Machine-learning estimates, not calculations

According to surrogate r2SCAN+rVV10, I4/mmm Ba2ZnN2(001) on C2/c Ba2ZnO3(001) has a work per unit area to separate the interface into two free surfaces of 0.77 J m⁻².

At the surrogate r2SCAN+rVV10 level, an Al<sub>3</sub>Sc(111)/Sr<sub>2</sub>TiO<sub>4</sub>(001) (K2NiF4 structure) stack (remark: this method failed a lab check: a work of adhesion's change between two substrates) shows a reversible work per unit area to separate the interface into two free surfaces of 0.99 J m⁻².